Note: every value here is a machine-learned estimate of the named method's result; none was calculated or measured. Some random noise has been added.

For reference, the ML-predicted r2SCAN segregation energy (negative when the best interface site is more stable than a site inside the semiconductor) for CuS2 on Si(001) with substitutional C on the Si site at the interface (remark: an idealized interface) is about -0.4 eV.
Q: What is the ML-predicted r2SCAN best-site segregation energy for substitutional Zn at the Ge(001) face beneath a layer of Zr2Si (remark: an idealized interface)? A: -1.12 eV.
In ML-predicted r2SCAN, the best-site segregation energy (interface minus semiconductor interior) associated with an extra Fe atom between lattice sites at the plane of contact between YZn (relaxed from COD 1541248) and Si(001) (remark: an idealized interface) is -2.37 eV.
In ML-predicted r2SCAN, the solute segregation energy (energy with the dopant at its preferred interface site less that with it in the semiconductor) associated with a single Sb atom replacing Si at the Hf3Ge2 (U3Si2 type)/Si(001) interface (remark: an idealized interface) is about -0.7 eV.
The value we adopt for the ML-predicted r2SCAN interface segregation energy (referenced to the dopant inside the semiconductor, negative if the best interface site attracts it) of Yb on Ge(111) with an extra Pt atom between lattice sites at the interface (remark: an idealized interface) is -2.86 eV.
ML-predicted r2SCAN puts the dopant segregation energy (positive if the dopant prefers the semiconductor interior to every interface site) for Zn on the Si sublattice at the interface between Pt2Si and Si(110) (remark: an idealized interface) at -1.5 eV.
The bulk-to-interface segregation energy obtained with ML-predicted r2SCAN for P at a site normally held by Si at an interface site in the W5Si3/Si(111) stack (remark: an idealized interface) is -1.73 eV.
Modelling S substituting for Si where Au meets SiGe(001) (remark: an idealized interface) with ML-predicted r2SCAN, one finds that the solute segregation energy (energy with the dopant at its preferred interface site less that with it in the semiconductor) is about -1.7 eV.
The segregation energy (negative when the best interface site is more stable than a site inside the semiconductor) that ML-predicted r2SCAN assigns to the EuSi2/Si(001) heterointerface hosting a single Ag interstitial (remark: an idealized interface) is about -2.78 eV.
Here the energy of segregation (dopant at the optimal interface site minus dopant in the semiconductor) for the S interstitial at the interface between RhIn (relaxed from COD 1539275) and Si(001) (remark: an idealized interface) is given by ML-predicted r2SCAN as -2.75 eV.
ML-predicted r2SCAN predicts the interface segregation energy (lowest-energy interface site minus semiconductor bulk site) for the F interstitial at the boundary between Ge(001) and a film of V3Si (remark: an idealized interface) to be about -1.14 eV.
